Estimates, from a fitted model

At room temperature, Mg3GaP3 has an ML-estimated band gap of 1.73 eV.